# Output of a DFT surrogate for materials that may not exist (not first-principles results)

ML-DFT (r2SCAN) run on CaSiN2 [I-42d], (110) face, from the bulk band edges finished: electron affinity χ = 0.34 eV
ML-DFT (r2SCAN) run on Rh12GaSi3 [P4/mmm] finished: imaginary part of the interband dielectric function at 5 eV = 6.96